Estimates, from a fitted model

ML-estimated ε_0
Ca4NdSc3O10: 19.2
Y4Hf3O12: 19.6
Na2MnF6 (#164): 6.3
ScBr3: 7.3
SrSn(GeO3)3: 8.7
Fe3CuNb2O9: 21.3
BaBrCl: 8.0
NaLi3Ga3Br13: 5.7